Estimates only: a machine-learned model predicted what each named method would give, and no value below is a calculation or measurement. Some random noise has been added.

The dopant segregation energy obtained with surrogate r2SCAN for the ZrGe2/Ge(110) heterointerface hosting interstitial Cr (remark: an idealized interface) is -2.3 eV.
Modelling the 1NN complex of one P atom in place of a host Se atom with a single B interstitial in zinc-blende ZnSe with surrogate HSE06, one finds that the complex binding energy (sum of the two neutral formation energies minus that of the neutral pair) is about 2.84 eV.
For Sn at a site normally held by Si at the interface between TaS2 and Si(001) (remark: an idealized interface), the dopant segregation energy expected from surrogate r2SCAN is -0.67 eV.
For Pt-ended delafossite-type PtCoO2(0001) covered first with 4.2e14 atoms/cm² of F and then with Au(111) (remark: not checked against measurements), the impurity-modified work of separation at the surrogate r2SCAN level of theory is about 1.5 J/m2.
For substitutional Si on the S site immediately neighbouring substitutional Si on the W site in bulk 2H-WS2 (remark: all defects neutral), the surrogate HSE06 pairwise binding energy is 1.1 eV.
Note that the surrogate r2SCAN+rVV10 work of separation (relaxed, with the impurity staying on whichever surface gives the lower energy) for Cu(111) deposited over 0.62 ML of P on AlF3(01-12) (rhombohedral trifluoride structure) (remark: this method failed a lab check: a work of adhesion's change between two substrates) is 0.4 J/m².
This section concerns a film of TiN(001) on corundum-type Al2O3(0001) with 9.2 O atoms per square nanometre at the interface (remark: not checked against measurements), whose relaxed work of separation (impurity left on the energetically preferred surface) in surrogate r2SCAN is 1.11 J/m2.
At the surrogate HSE06 level, the pairing energy (isolated neutral defects minus neutral pair, positive if bound) for Ni on the Al sublattice and H at a site normally held by As side by side in zinc-blende AlAs is 1.3 eV.
At the surrogate r2SCAN level, the relaxed separation work (lower of the values for leaving the impurity on the film or on the substrate) for a layer of Pd(001) on a substrate of ZrO2(101) (tetragonal zirconia structure) with 1/4 ML of Cl sandwiched between them (remark: not checked against measurements) is about 0.2 J/m².
The relaxed work of separation (impurity left on the energetically preferred surface) that surrogate r2SCAN+rVV10 assigns to Pt(111) on pseudobrookite-type Ta3N5(110) with S at 0.62 monolayer coverage between them (remark: this method failed its lab check) is about 0.2 J/m2.
The surrogate r2SCAN+rVV10 number for the relaxed separation work (lower of the values for leaving the impurity on the film or on the substrate) of an overlayer of In(101) on ScPO4(100) (zircon structure) with S at 13.2 atoms per nm² at the buried interface (remark: this method failed a lab check: a work of adhesion's change between two substrates) is 0.4 J/m².
